ML-r²SCAN+rVV10 gives BiSi2Te3 in #225 an Im ε_inter at ħω = 3 eV of 8.4.
ML-r2SCAN gives ZrTiAs in #62 an Im ε_inter at ħω = 3 eV of 13.6.
ML-r2SCAN predicts that MgNbPd in #155 has an Im ε_inter at ħω = 3 eV of 13.5.
ML-r2SCAN predicts that Mg5CuAu4 in #123 has an Im ε_inter at ħω = 3 eV of 2.88.
ML-r2SCAN gives BaCaZnAl in #216 an Im ε_inter at ħω = 3 eV of 5.32.
ML-r2SCAN predicts that AlZn13 in #12 has an Im ε_inter at ħω = 3 eV of 10.8.
ML-r2SCAN predicts that Sc2Hf3N4 in P-3m1 has an Im ε_inter at ħω = 3 eV of 5.75.
ML-r2SCAN gives Sc3OsO in Cmcm an Im ε_inter at ħω = 3 eV of 12.7.
ML-r2SCAN gives Na3Ta7N12 in #12 an Im ε_inter at ħω = 3 eV of 5.96.
ML-r2SCAN predicts that Ta2V2Cr2TePtN2 in #6 has an Im ε_inter at ħω = 3 eV of 16.7.
ML-r2SCAN gives Pd2Pt5P2 in #2 an Im ε_inter at ħω = 3 eV of 13.2.
ML-r2SCAN gives Ag2Rh5GaP2 in #127 an Im ε_inter at ħω = 3 eV of 11.3.
ML-r2SCAN gives Sc8CoNi2 in #10 an Im ε_inter at ħω = 3 eV of 14.6.
ML-r2SCAN gives Pr2Pt3C5 in #72 an Im ε_inter at ħω = 3 eV of 10.4.
ML-r²SCAN+rVV10 predicts that SiSn2Te3 in #71 has an Im ε_inter at ħω = 3 eV of 12.1.
ML-r2SCAN gives Ca3Pt2 in R-3 an Im ε_inter at ħω = 3 eV of 8.2.